A fitted model's guesses for possibly hypothetical materials (not simulated directly).

We ran ML-HSE06 on magnesium-site lithium (Li_Mg) in B2 Mg1 O6 Sn1 (space group #148) (remark: further charges may be stable) and found that its acceptor ionization energy (0/-1) is 0.78 eV.
When oxygen-site platinum (Pt_O) in ordered Mg₀.₅Zn₀.₅O (space group #26) is calculated with ML-r2SCAN with HSE06 band edges (remark: further charges may be stable), the acceptor ionization energy (0/-1) is 3.33 eV.